Approximate values: calculated results with some random noise added.

The ΔE_seg (Si0.75Ge0.25 bulk → interface) for the Si0.75Ge0.25/Si(001) heterojunction with Ga on an interfacial Ge or Si site (1.69 x 10^14 cm^-2) (remark: the alloy is an ordered stand-in), according to approximate HSE06 hybrid DFT, is 0.1 eV.
[approximate r2SCAN meta-GGA] The impurity energy at the interface relative to the Si interior for the Si0.5Ge0.5/Si(001) heterojunction with Sb on an interfacial Ge or Si site (1.69 x 10^14 cm^-2) (remark: the alloy is an ordered stand-in) is -0.05 eV.
In the approximate HSE06 hybrid DFT description of N substituting for Ge or Si at the interface of Ge grown on Si0.25Ge0.75(001) (1.59 x 10^14 cm^-2) (remark: another sort of site lies lower; the alloy is an ordered stand-in), the impurity energy at the interface relative to the Ge interior is -0.17 eV.
Approximate HSE06 hybrid DFT | Ni migration by the interstitial mechanism in LaAlO3 (R-3c, rhombohedral, charge +2) (remark: At the highest saddle the closed shell isn't the lowest electronic state; If the spin changes on the way, to 2 unpaired electrons, the barrier in r2SCAN could be as low as 2.36 eV; If the spin changes on the way, to 2 unpaired electrons, the barrier in HSE06 could be as low as 2.08 eV) | [1 2 -1] migration barrier | 3.23 eV
Q: What is the approximate HSE06 hybrid DFT acceptor level (-1/0) above Ev for a vacancy on the zinc sublattice complexed with indium at the zinc position (V_Zn–In_Zn) in ZnO (zinc(II) oxide)? A: about 0.8 eV.
We report the approximate r2SCAN meta-GGA impurity transfer energy from bulk InP to bulk In0.5Al0.5As for Mn incorporated on Al or In sites at the In0.5Al0.5As/InP(001) heterojunction interface (1.43 x 10^14 cm^-2) as -0.1 eV.
